Estimates for ideal, clean interfaces

F-43m CdTe(100) on P63mc CdS(10-10) by ML-estimated r²SCAN+rVV10 -> work of separation 0.5 J m-2
P6_3/mmc Hf2S(10-12)/P6_222 NbGe2(0001) by ML-estimated r²SCAN+rVV10 -> work of separation 3.4 J m-2
P4_2/mnm GeO2(101)/Cmc2_1 Ca3Ti2O7(100) by ML-estimated r²SCAN+rVV10 -> work of separation 1.1 J m-2
Cmcm NiB(010)/P6_3/mmc NbSe2(0001) by ML-estimated r²SCAN+rVV10 -> work of separation 1.3 J m-2
P63/mmc Ru(10-10) on P63/mmc InGaO3(0001) by ML-estimated r²SCAN+rVV10 (remark: this method failed a lab check: work of separation) -> work of separation 1.8 J m-2
Cmcm VB(010)/Im-3m Mo(110) by ML-estimated r²SCAN+rVV10 -> work of separation 6.1 J m-2
I4/mmm MoSi2(001) on Im-3m Na(110) by ML-estimated r²SCAN+rVV10 -> work of separation 1.5 J m-2
Fm-3m Rh(100) on I-42d AgGaTe2(110) by ML-estimated r²SCAN+rVV10 (remark: this method failed a lab check: work of separation) -> work of separation 2.7 J m-2